According to ML-HSE06 hybrid DFT, the (021) face of Ca₄Tm₂O₇ (Cmcm) (from the bulk band edges) (remark: 4f levels left out) has an ionisation energy of 5.3 eV.

According to ML-DFT (PBEsol), Ni₂AlSi (P2₁) has a rigidity modulus of 82 GPa.

According to ML-r²SCAN+rVV10, amorphous In68Sn23Zn9 oxide (remark: a learned potential made the glass) has a material density of 6.8 g/cm³.

At the ML-r2SCAN meta-GGA level, Al3Ir on amorphous HfSiO4 (remark: a learned potential made the glass; this method failed a lab check) shows a Φ_m,eff of 4.0 eV.

At the ML-r2SCAN meta-GGA level, ScF4Si (F-43m) shows a predicted energy band gap of 0.2 eV.

At the ML-HSE06 hybrid DFT level, CaBiO₂Cl (P2₁/m) shows a clamped-ion dielectric permittivity ε(∞) of 3.7.

At the ML-r²SCAN+U level, CaMn₂(BO₃)₂ (R3) shows an effective mass of holes of 5 m_0.

At the ML-r²SCAN+rVV10 level, CoOs(NH₃)₆(FCN)₆ (P1̄) shows an effective mass of holes of 19 m_0.

According to ML-r²SCAN+rVV10 with HSE06 band edges, an I4/mmm Ba₂ZrS₄ (001)/P4₁2₁2 SiO₂ (100) stack, lattice match 3 has a VBO (film relative to the substrate) of 2.2 eV.

At the ML-r²SCAN+rVV10 level, F4̄3m CdS (100) deposited on P4/nmm SnSe (001) (remark: this method failed a lab check) shows a W_sep of 0.4 J/m².

According to ML-r2SCAN meta-GGA, Si at infinite dilution in omega-phase titanium has an enthalpy of dissolution of the solute from its elemental form of -1.3 eV.

According to ML-r2SCAN meta-GGA, the (100) face of NaTmW₂O₈ (P2/c) (remark: 4f levels left out) has an ionisation energy of 6.3 eV.